Estimated by a model fitted to DFT

compound & theory & remark & result \\
\hline
ZnGeN$_{2}$(100) on top of CaZn$_{2}$As$_{2}$(10-11) & surrogate r²SCAN+rVV10 & - & interface separation energy 1.08 J/m^2 \\
PbTi$_{3}$O$_{7}$(001) on top of MoO$_{3}$(100) & surrogate r²SCAN+rVV10 & - & interface separation energy 0.25 J/m^2 \\
Ti$_{2}$InN(0001) on top of Pd$_{4}$Se(001) & surrogate r²SCAN+rVV10 & - & interface separation energy 5.14 J/m^2 \\
Au(110) on top of VTc(110) & surrogate r²SCAN+rVV10 & - & interface separation energy 3.77 J/m^2 \\
TiRu(100) on top of MgCl$_{2}$(0001) & surrogate r²SCAN+rVV10 & this method failed a lab check: work of separation & interface separation energy 0.53 J/m^2 \\
Co$_{2}$FeAl(111) on top of ScNi$_{2}$(100) & surrogate r²SCAN+rVV10 & - & interface separation energy 4.18 J/m^2 \\
Ca(111) on NaCl(001) & surrogate r²SCAN+rVV10 & this method failed a lab check: a work of adhesion's change between two substrates & work of interfacial separation per unit area 0.23 J/m^2 \\
P63/mmc Lu(0001) on P6/mmm AlB2(0001) & surrogate r²SCAN+rVV10 & - & interface separation energy 4.29 J/m^2 \\
CoGa(110) on top of LaPt$_{2}$(100) & surrogate r²SCAN+rVV10 & - & interface separation energy 2.78 J/m^2 \\
Ag$_{3}$PO$_{4}$(110) on top of K$_{2}$PdCl$_{4}$(201) & surrogate r²SCAN+rVV10 & - & interface separation energy 0.46 J/m^2 \\
P42/nmc HfO2(100) on F-43m LuNiSb(110) & surrogate r²SCAN+rVV10 & - & interface separation energy 2.09 J/m^2 \\
Y$_{2}$Ti$_{2}$O$_{7}$(100) on top of NaF(100) & surrogate r²SCAN+rVV10 & - & interface separation energy 0.42 J/m^2 \\
R-3m LiPb(11-20) on I-42d CuInSe2(110) & surrogate r²SCAN+rVV10 & this method failed a lab check: work of separation & interface separation energy 0.71 J/m^2 \\
P4mm PbTiO3(100) on Amm2 KNbO3(100) & surrogate r²SCAN+rVV10 & - & interface separation energy 1.09 J/m^2 \\
YIr$_{2}$(110) on top of SrN$_{2}$O$_{6}$(110) & surrogate r²SCAN+rVV10 & this method failed a lab check: work of separation & interface separation energy 1.72 J/m^2 \\
I4/mcm W5Si3(110) on Pm-3m ZrRh3(110) & surrogate r²SCAN+rVV10 & - & interface separation energy 4.97 J/m^2 \\